- Zn4Ir3OsF24 in Pna21: ML-r2SCAN meta-GGA phonon zero-point energy EZP 53.9 meV per atom
- In2NbO5 in P2/c: ML-r2SCAN meta-GGA predicted dE_g/d ln V -1.14 eV
- Ba1 Pd6 Se4 in P-6m2: ML-r2SCAN meta-GGA optical absorption per unit volume of a small spherical particle in water between 700 and 1350 nm 7.94 μm²/μm³
- Li7 O6 Pt7 S8 Sr2 in R32: ML-r2SCAN meta-GGA ΔEf with SOC -1.44 eV per atom